A fitted model's guesses (not simulated directly)

[ML-DFT-r2SCAN] Lu10TaNb9O40 in P2: elastic shear modulus = 69 GPa
[ML-DFT-r2SCAN] cubic Ag₃Li₄NaF₁₂ in Im-3, #204: elastic shear modulus = 27.6 GPa